Surrogate-model predictions for possibly hypothetical materials (not simulated directly)

tetragonal barium magnesium disilicate by ML-DFT (r2SCAN) => average electron effective mass 0.47 m₀
indium dibromide in I41md, No. 109 by ML-r2SCAN+rVV10 => hole effective mass mh* 2.08 m₀
MgCa3S4 in Pmmm, No. 47 by ML-r2SCAN+rVV10 => average lattice thermal conductivity κL at 300 K without isotope scattering (Boltzmann transport equation, r2SCAN) 7.3 W/m·K
PdSi on InP(001) by ML-DFT (r2SCAN) => interface energy 0.69 J/m²